formula; space group; theory; result
NbV2N2; P1; ML-DFT-r2SCAN; dip reflectance 50.5 %
La2PdPt3Cu4; P4mm; ML-DFT-r2SCAN; real part of the dielectric function at 633 nm -0.9